Approximate values from a learned model for known or invented materials.

We ran ML-r2SCAN+rVV10 on amorphous aluminum silicon oxynitride (Si/(Al+Si) = 0.2, N/(N+O) = 0.66) (remark: a learned potential made the glass) and found that its mean bond length is 1.836 Å.
When monoclinic HfCaBi2O6 [P2_1/c, monoclinic] is calculated with ML-r2SCAN shifted to the HSE06 gap, the refractive index at long wavelengths is 2.27.
We ran ML-r2SCAN+rVV10 with HSE06 band edges on a hydrogen interstitial in cubic BeZn3Te4 [P-43m, cubic] (in the growth that favours it most) (remark: further charges may be stable) and found that its formation energy with Fermi level at valence band top (charge +1) is 1.45 eV.
We ran ML-r2SCAN+rVV10 on a-Hf0.45Nb0.3Ti0.25O2.15 (remark: a learned potential made the glass) and found that its mean coordination of the cations is 6.04.